crystal & symmetry & method & plasma energy [eV] \\
\hline
HoVFe4Sn2Ru & C2 & ML-r2SCAN meta-GGA & 1.98 \\